Values estimated by a neural network for possibly hypothetical materials (not simulated directly).

Zr2N2Te [Immm], Zr and Te on each other's sites, charge: 0
functional: ML-r²SCAN
antisite pair formation energy (nearby sites): 7.6 eV

hexagonal K2 O9 Pt1 Si3 [P6$_{3}$/m]
functional: ML-r²SCAN
effective mass of electrons: 4 mₑ

PtSb(10-10)/Al$_{2}$TiO$_{5}$(011) contact
functional: ML-r2SCAN+rVV10 with HSE06 band edges
remark: this method failed a lab check
n-SBH: 1.3 eV

orthorhombic Pb3 Si2 Sr4 (1 1 0) surface [Amm2]
functional: ML-r²SCAN
work function φ: 3.3 eV

Ti$_{3}$SiC$_{2}$(0001)/SiSe$_{2}$(110) contact
functional: ML-r2SCAN+rVV10 with HSE06 band edges
remark: this method failed a lab check
n-SBH: 0.9 eV

monoclinic Sc5 Se4 Si3 Te4 [C2/m]
functional: ML-r2SCAN+rVV10
formation energy from the elements: -1.2 eV per atom

amorphous Ag70Al30 oxynitride with 34% N
functional: ML-r2SCAN+rVV10
remark: a learned potential made the glass
volumetric mass density: 6.2 g/cc

Ti(0001)/SnS(100) stack
functional: ML-r2SCAN+rVV10
remark: this method failed a lab check
work of separation: 2.8 J/m2

rhombohedral Cu3 F3 O4 P1 (12-32) surface [R3]
functional: ML-r2SCAN+D4
specific surface energy: 0.5 J/m2

orthorhombic Nb2 Se8 Ta1 W1 [Imm2]
functional: ML-r2SCAN+rVV10
predicted electronic band gap: 0.0 eV

orthorhombic Ca2 Mg1 Sb2 [Fdd2]
functional: ML-evGW0
predicted electronic band gap: 1.8 eV

amorphous CaTiO$_{3}$ on an AlGaAs$_{2}$ substrate
functional: ML-r2SCAN with hybrid band edges
remark: a learned potential made the glass; this method failed a lab check
conduction-edge offset (CaTiO$_{3}$ relative to AlGaAs$_{2}$): 0.7 eV

Zn0.3125Cd0.6875Se/GaP0.3125Sb0.6875 on GaAs(001)
functional: ML-HSE06 + SOC
remark: this method failed a lab check
valence-band edge of Zn$_{0.3125}$Cd$_{0.6875}$Se above that of GaP$_{0.3125}$Sb$_{0.6875}$: -1.4 eV

Ni(001) bonded to Mo$_{2}$C(101)
functional: ML-r2SCAN+rVV10
remark: this method failed a lab check
work of separation: 4.3 J/m2

trigonal Ca1 Ni7 O14 (10-11) surface [P-3]
functional: ML-r²SCAN
ionisation energy: 6.0 eV

In0.0625Al0.0625Ga0.875P/GaAs0.8125Sb0.1875 on InP(001)
functional: ML-HSE06 + SOC
remark: this method failed a lab check
conduction-band edge of GaAs$_{0.8125}$Sb$_{0.1875}$ above that of In$_{0.0625}$Al$_{0.0625}$Ga$_{0.875}$P: -0.2 eV

Sr2In2Co2IrRh [P4/mmm]
functional: ML-r²SCAN
bulk elastic modulus: 71 GPa

monoclinic Mn1 O8 W2 Zn2 [C2/c], zinc vacancy diffusion, ion charge: 2, path: the easiest
functional: ML-r2SCAN+U on a learned potential's paths
E$_{mig}$: 0.8 eV

Ba$_{0.5}$Pb$_{0.5}$ZrO$_{3}$/Sr$_{0.5}$Ca$_{0.5}$ZrO$_{3}$ heterojunction, strained to LaScO$_{3}$ (001)
functional: an ML model of a dielectric-dependent hybrid + SOC
remark: this method failed a lab check
conduction-band edge of Sr$_{0.5}$Ca$_{0.5}$ZrO$_{3}$ above that of Ba$_{0.5}$Pb$_{0.5}$ZrO$_{3}$: 0.9 eV

Nb6SnTe [Pm-3]
functional: ML-r²SCAN
predicted electronic band gap: 0.0 eV

Al$_{3}$Sc(111) bonded to Mg-terminated KMgF$_{3}$(001)
functional: ML-r2SCAN+rVV10 with HSE06 band edges
n-SBH: 3.8 eV

trigonal Au7 Cu2 Hf7 Sc1 Zn19 [P3m1]
functional: ML-r²SCAN
predicted electronic band gap: 0.0 eV

MgSe/Hg$_{0.1875}$Zn$_{0.25}$Cd$_{0.3125}$Mg$_{0.25}$Se heterojunction, strained to InP (001)
functional: ML-HSE06 + SOC
remark: this method failed a lab check
conduction-band edge of Hg$_{0.1875}$Zn$_{0.25}$Cd$_{0.3125}$Mg$_{0.25}$Se above that of MgSe: -1.1 eV

amorphous Al50Fe44La6 oxide
functional: ML-r2SCAN+rVV10
remark: a learned potential made the glass
volumetric mass density: 4.3 g/cc

TbMg(110)/monoclinic Ga$_{2}$O$_{3}$(100) stack
functional: ML-r2SCAN+rVV10
remark: this method failed a lab check
work of separation: 2.0 J/m2

orthorhombic N3 Sc2 Ti1 [I222], neutral vacant titanium site (VTi), Ti-rich
functional: ML-r²SCAN
defect formation enthalpy ΔH$_{f}$: 4.3 eV

rhombohedral Mg3 Mn1 O4 (0001) surface [R-3m], from the bulk band edges
functional: ML-r2SCAN+U
ionisation energy: 3.7 eV

rhombohedral Mn2 O6 W1 Zn1 [R3]
functional: ML-r2SCAN+U
effective hole mass: 4 mₑ

BaMgNiF6 [P-31c]
functional: ML-HSE
high-frequency relative permittivity: 2.1

monoclinic Rb$_{2}$NiV$_{2}$O$_{4}$F$_{6}$·2H$_{2}$O [P2$_{1}$/c]
functional: ML-r2SCAN+U
effective hole mass: 9 mₑ

Rh(111) on TaN(11−20) (ε-TaN structure)
functional: ML-r2SCAN+rVV10
remark: this method failed a lab check
work of separation: 3.0 J/m2

trigonal In3 Ni2 [P-3m1], neutral vacant indium site (VIn), In-rich
functional: ML-r²SCAN
defect formation enthalpy ΔH$_{f}$: 1.8 eV